Predictions of a model fitted to DFT for known or invented materials (not first-principles results)

ML-r²SCAN gives Na4CaMgSi2S8 (Pc) (at T = 300 K) a lattice thermal conductivity without isotope scattering of 0.7 W/m·K.

ML-r²SCAN predicts that Ti14SiO30 (P-42m) (at 300 K) has a lattice thermal conductivity without isotope scattering of 4 W/m·K.